Estimated by a model fitted to DFT

Formula	Space group	System	Functional	Result
GaP	F-43m	Ru migration by the interstitial mechanism, zinc-blende, charge +2	ML-r²SCAN	migration barrier 1.36 eV
HZO	Pc	substitutional rhenium on the zirconium site next to substitutional tungsten on the hafnium site, ordered mixed crystal	surrogate HSE	complex binding energy (Re_Zr′ + W_Hf′ -> (Re_Zr-W_Hf)′′, positive = bound) 0.43 eV